According to ML-r2SCAN, Mn3RhMg4 (Cmmm) has a transport spin polarization P_t of 27 %.
At the ML-r2SCAN level, ThV3 (#166) shows a transport spin polarization P_t of 0 %.
According to ML-r2SCAN, VCu (#221) has a transport spin polarization P_t of -5 %.
At the ML-r²SCAN+rVV10 level, Ru3AlO8 (#166) shows a transport spin polarization P_t of -18 %.
At the ML-r²SCAN+rVV10 level, KEuS2 (#194) shows a transport spin polarization P_t of 100 %.
According to ML-r2SCAN, MnInSc4Se8 (#216) has a transport spin polarization P_t of -19 %.
According to ML-r2SCAN, LaCoNiP2 (#129) has a transport spin polarization P_t of 19 %.
According to ML-r2SCAN, V3WRh2 (Cmmm) has a transport spin polarization P_t of 5 %.
According to ML-r2SCAN, Sc6IrZn2 (P42/mnm) has a transport spin polarization P_t of -1 %.
At the ML-r2SCAN level, TiNbCo2 (P4/mmm) shows a transport spin polarization P_t of 29 %.
According to ML-r2SCAN, Sr2Co2Ir (#71) has a transport spin polarization P_t of 20 %.
According to ML-r2SCAN, Pd8NiSi4B2 (#121) has a transport spin polarization P_t of 17 %.